ML-r2SCAN+U+rVV10 predicts that monoclinic FeBSb<sub>2</sub>O<sub>6</sub> (C2/c) (300 K) has a tunnelling percent of conductivity of 14.